Neither calculated nor measured, every value below is a machine-learned model's estimate of what the named method would find. Some random noise has been added.

For the complex formed by a bromine-on-oxygen substitution and a phosphorus-on-oxygen substitution (BrO–PO) in rutile (TiO2), the estimated HSE E_b (neutral defects, energy released on pairing) is 2.11 eV.
For Cl_{As}-Li_{B} in cubic BAs (F-43m), we find the estimated HSE E_bind for neutral pair from neutral constituents (positive means attraction) to be about 3.6 eV.
For a system consisting of interstitial Co next to interstitial Cr in HfZrO4 (Pc, an ordered alloy), the estimated HSE binding energy (neutral defects, > 0 is attractive) is about 0.67 eV.
When Ge on the Te sublattice directly beside the Co adatom in 1L-MoTe₂ is treated with estimated HSE, the pair binding strength (energy by which the neutral pair lies below its separate neutral constituents) is about 1.77 eV.
Estimated HSE | P at the Mo position paired with Y at the Mo position (PMo–YMo) in 2H-molybdenum disulphide | Eb (neutral pair from neutral constituents, positive if bound) | about 0.4 eV
If estimated HSE is used for interstitial Cr next to interstitial Na in 2H-WS2 (P63/mmc), the resulting binding energy (positive if they attract) (between neutral defects) is 0.6 eV.
Method: estimated HSE; property: complex binding energy (sum of the two neutral formation energies minus that of the neutral pair); structure: one Au atom adsorbed on the sheet next to the H adatom in 1L-WSe₂; value: 2.9 eV.
The entry for a vacancy of Si next to Sc on Si's site in beta-Si3N4 (P63/m) records the estimated HSE pair binding energy for neutral defects (energy released on pairing) as 2.9 eV.
The predicted binding energy (positive = bound) for neutral pair from neutral constituents for Bi on F's site next to interstitial H in CaF2 (Fm-3m), using estimated HSE, is 4.5 eV.
